* monoclinic Cu₄Ni₃O₈ (space group C2/m): ML-r2SCAN+U+rVV10 estimated E_g 0.0 eV
* (100)-oriented orthorhombic MgFe₂O₄ surface (space group Cmcm), from the bulk band edges: ML-r2SCAN+U ionization potential (IP) 6.2 eV
* Y8Mg3BiTe4 (space group R-3m): ML-r2SCAN+rVV10 K_0 55 GPa
* BaZr0.75Hf0.25O3/BaSnO3 on BaSnO3(001): an ML model of a dielectric-dependent hybrid with spin–orbit coupling (remark: this method failed a lab check) electron barrier from BaZr₀.₇₅Hf₀.₂₅O₃ into BaSnO₃ -2.5 eV
* monoclinic TlSbTe₂S₆ (space group P2₁), temperature: 300 K: ML-r2SCAN+rVV10 isotopically pure lattice thermal conductivity 0.5 W/mK
* rhombohedral NaAc₃Ce₂Tl₆Se₁₂ (space group R-3m): ML-r²SCAN directionally averaged lattice thermal conductivity κ_l at 300 K for a monoisotopic composition (Peierls–Boltzmann equation, r2SCAN) 0.7 W/mK
* β-Al₀.₂₅In₀.₅Ga₁.₂₅O₃–β-(In₀.₁₂₅Ga₀.₈₇₅)₂O₃ heterointerface on β-Al₀.₅Ga₁.₅O₃(001): an ML model of a dielectric-dependent hybrid with spin–orbit coupling (remark: this method failed a lab check) hole barrier from β-Al₀.₂₅In₀.₅Ga₁.₂₅O₃ into β-In₀.₂₅Ga₁.₇₅O₃ 0.2 eV
* hexagonal BeO (space group P6₃mc), Hᵢ: an ML model of the study of a defect (r2SCAN, against HSE06's band edges) (remark: further charges may be stable) E_form (mid-gap Fermi level, growth conditions favoring the defect) 3.8 eV
* body-centered cubic Al, dilute limit of Zn doping: ML-r²SCAN solution energy referenced to the solute's elemental chemical potential 0.2 eV
* Nb(110) on a BaO-ended BaTiO₃(001) substrate: ML-r2SCAN+rVV10 with HSE06 band edges n-type Schottky barrier -0.1 eV
* glassy indium niobium zinc silicon oxide (In₀.₇₁Nb₀.₁₁Zn₀.₁Si₀.₀₈O₁.₆): ML-r2SCAN+rVV10 (remark: a learned potential made the glass) density 6.2 g/cm³
* R-3m NaHoS2(0001) on I4/m Ba2CaWO6(110): ML-r2SCAN+rVV10 (remark: this method failed a lab check) work per unit area to separate the interface into two free surfaces 1.1 J/m2